ML-r2SCAN with HSE06 band edges gives Ag3Sb on an InAlP2(110) substrate (remark: this method failed a lab check) an electron Schottky barrier of 1.3 eV.
ML-r2SCAN meta-GGA predicts that GeAg2F9 [C2] has a K_0 of 36 GPa.
an ML model of a dielectric-dependent hybrid + SOC gives the Ba0.5Pb0.5Sn0.5Ti0.5O3/CaHfO3 heterojunction, strained to NdGaO3 (001) (remark: this method failed a lab check) a conduction-band edge of CaHfO3 above that of Ba0.5Pb0.5Sn0.5Ti0.5O3 of 2.1 eV.
ML-HSE06 hybrid DFT gives BInO6Sm2 [P21/c, no. 14] (remark: 4f levels left out) a predicted band-gap energy of 5.5 eV.